Rough figures, taken from calculations and perturbed at random.

For Mo0.25W0.75Te2 on WSe2 (remark: this method failed a lab check: barrier for holes), approximate r²SCAN+rVV10 with HSE06 band edges gives the Ev(WSe2) - Ev(Mo0.25W0.75Te2) as -0.44 eV.
According to approximate r²SCAN+rVV10 with HSE06 band edges, the Ev(Bi2Se3) - Ev(TeO2) for 1L-TeO2/1L-Bi2Se3 (remark: this method failed a lab check: barrier for holes) equals about -0.06 eV.
Method: approximate r²SCAN+rVV10 with HSE06 band edges; property: Ev(PtTeSe) - Ev(WSeTe); structure: 1L-WSeTe/1L-PtTeSe (remark: unreliable, as it has next to no gap; this method failed a lab check: barrier for holes); value: -0.9 eV.
At the approximate r²SCAN+rVV10 with HSE06 band edges level, the Ev(PtTeS) - Ev(SnSe2) for SnSe2 on PtTeS (remark: this method failed a lab check: barrier for holes) is 0.27 eV.
We report the approximate r²SCAN+rVV10 with HSE06 band edges Ev(ZrNCl) - Ev(MoTe2) for 1L-MoTe2/1L-ZrNCl (remark: this method failed a lab check: barrier for holes) as about -2.9 eV.
We report the approximate r²SCAN+rVV10 with HSE06 band edges Ev(MoSi2N4) - Ev(HfS2) for 1L-HfS2/1L-MoSi2N4 (remark: this method failed a lab check: barrier for holes) as 0.69 eV.
In approximate r²SCAN+rVV10 with HSE06 band edges, the Ev(BiTeI) - Ev(BiTeBr) associated with 1L-BiTeBr/1L-BiTeI (remark: this method failed a lab check: barrier for holes) is 0.49 eV.
Using approximate r²SCAN+rVV10 with HSE06 band edges, we find that the Ev(GaTe) - Ev(SnSe2) for SnSe2 on GaTe (remark: this method failed a lab check: barrier for holes) is 0.8 eV.
If you need the Ev(HfS2) - Ev(CdCl2) for 1L-CdCl2/1L-HfS2 (remark: this method failed a lab check: barrier for holes), approximate r²SCAN+rVV10 with HSE06 band edges gives 1.72 eV.
If you need the Ev(PtTe2) - Ev(LaOCl) for LaOCl on PtTe2 (remark: this method failed a lab check: barrier for holes), approximate r²SCAN+rVV10 with HSE06 band edges gives about 3.66 eV.
Method: approximate r²SCAN+rVV10 with HSE06 band edges; property: Ev(HfSSe) - Ev(HfNI); structure: 1L-HfNI/1L-HfSSe (remark: this method failed a lab check: barrier for holes); value: about -0.8 eV.
Question: For 1L-PdS2/1L-MoSeS (remark: this method failed a lab check: barrier for holes), what is the Ev(MoSeS) - Ev(PdS2) in approximate r²SCAN+rVV10 with HSE06 band edges? Answer: about 0.21 eV.
